{"formula": "PbSbO(PO4)", "sg": "P-1", "xc": "ML-r²SCAN", "electron effective mass m* [m_0]": 0.9}
{"formula": "Cu1 F4 Mn1(100) surface", "sg": "P21/c, monoclinic", "case": "from the bulk band edges", "xc": "ML-HSE06", "ionization potential (IP) [eV]": 7.5}
{"formula": "DyH2(111)/Nb2O5(100) stack", "xc": "ML-r²SCAN+rVV10 with HSE06 band edges", "remark": "this method failed a lab check; 4f levels left out", "φBn [eV]": 0.3}
{"formula": "PdOs on amorphous HfSiO4", "xc": "ML-r²SCAN", "remark": "a learned potential made the glass; this method failed a lab check", "effective workfunction Φ_eff [eV]": 4.8}
{"formula": "Ti12PoS23", "sg": "R3", "xc": "ML-G0W0 with spin-orbit coupling", "predicted band gap [eV]": 0.6}
{"formula": "Co1 Pt3", "sg": "Cmmm, orthorhombic", "xc": "ML-PBEsol", "electrical resistivity at 300 K [μΩ cm]": 5}
{"formula": "Mn1 Sr2 Te3", "sg": "Pnma, orthorhombic", "xc": "ML-r²SCAN+rVV10 and HSE06", "ε_inf": 6.2}
{"formula": "As1 Sc1 W1", "sg": "Pnma, orthorhombic", "xc": "ML-r²SCAN", "E_form [eV/atom]": -0.7}